A fitted model's guesses.

Q: What does ML-r²SCAN+U give for SrScCr₂O₈ (R3m)?
A: The highest plasma frequency is 0.6 eV.

Task: estimate the ML-r²SCAN result for CoVB₂ (Amm2).
Answer: highest plasma frequency 4.0 eV

Task: estimate the ML-r²SCAN result for SrCuGa₄ (Cmcm).
Answer: highest plasma frequency 5.8 eV

Q: What does ML-r²SCAN give for CaRhPt₂ (R3m)?
A: The highest plasma frequency is 4.8 eV.

Q: What does ML-r²SCAN+rVV10 give for BaAuInAs₂ (I-4m2)?
A: The highest plasma frequency is 1.3 eV.

Q: What does ML-r²SCAN give for Hf₂CuGe₄ (Cmcm)?
A: The highest plasma frequency is 4.2 eV.

Task: estimate the ML-r²SCAN result for Ba2Zr2InSi4Au5 (P4/mbm).
Answer: highest plasma frequency 3.2 eV

Task: estimate the ML-r²SCAN result for Sc2Ti2GaRh2 (R-3m).
Answer: highest plasma frequency 2.8 eV

Q: What does ML-r²SCAN give for Sc₂Au₄Zn₃ (C2/m)?
A: The highest plasma frequency is 5.1 eV.

Task: estimate the ML-r²SCAN result for Ca₃B (Cmcm).
Answer: highest plasma frequency 3.3 eV

Q: What does ML-r²SCAN give for Sr3La2Sc15Pt10 (P-1)?
A: The highest plasma frequency is 2.0 eV.

Task: estimate the ML-r²SCAN result for Y₂PdAl₇ (I4₁md).
Answer: highest plasma frequency 3.4 eV

Task: estimate the ML-r²SCAN result for BaGa₂Al (C2/m).
Answer: highest plasma frequency 4.0 eV

Q: What does ML-r²SCAN give for Cu₂YSiSb₄ (Fmm2)?
A: The highest plasma frequency is 5.5 eV.

Q: What does ML-r²SCAN give for Rh3Al5 (Cmmm)?
A: The highest plasma frequency is 5.3 eV.

Q: What does ML-r²SCAN give for Sc₅Pd₄Cu₆ (Immm)?
A: The highest plasma frequency is 4.3 eV.

Task: estimate the ML-r²SCAN result for SrCo2Ga3 (Cmcm).
Answer: highest plasma frequency 2.2 eV

Task: estimate the ML-r²SCAN+rVV10 result for CsThTiSe5 (Pmma).
Answer: highest plasma frequency 4.3 eV

Q: What does ML-r²SCAN+U give for Cu₂AsF₆ (C2/c)?
A: The highest plasma frequency is 2.0 eV.

Task: estimate the ML-r²SCAN result for La₄Sn₆Sb₂Ir₃Rh₅ (P3m1).
Answer: highest plasma frequency 3.7 eV

Q: What does ML-r²SCAN give for LaRh₆Ge₃Y (P-6m2)?
A: The highest plasma frequency is 3.4 eV.

Task: estimate the ML-r²SCAN result for La₂Cd₂Al (C2/m).
Answer: highest plasma frequency 2.6 eV

Q: What does ML-r²SCAN give for Sc₄GaPN₂ (P-6m2)?
A: The highest plasma frequency is 4.6 eV.

Q: What does ML-r²SCAN+rVV10 give for Mg₅Pd₅Sb (R3m)?
A: The highest plasma frequency is 4.7 eV.

Q: What does ML-r²SCAN give for Mg₇Sn₃PdRu₂ (Cccm)?
A: The highest plasma frequency is 4.0 eV.

Task: estimate the ML-r²SCAN result for Zr₃Pd₂Au (P4/mmm).
Answer: highest plasma frequency 5.7 eV

Q: What does ML-r²SCAN give for Hf₂AgSn (P4/mmm)?
A: The highest plasma frequency is 4.7 eV.

Q: What does ML-r²SCAN give for FeZnAl₂ (P4/mmm)?
A: The highest plasma frequency is 4.7 eV.

Task: estimate the ML-r²SCAN result for MgZr₂Ge₂ (P4/mbm).
Answer: highest plasma frequency 2.1 eV

Q: What does ML-r²SCAN give for La2PdIn (Cmmm)?
A: The highest plasma frequency is 4.0 eV.

Task: estimate the ML-r²SCAN result for MnIr2Sb4 (Pnma).
Answer: highest plasma frequency 3.2 eV

Q: What does ML-r²SCAN give for BaIr₃Mg₂ (P6/mmm)?
A: The highest plasma frequency is 3.7 eV.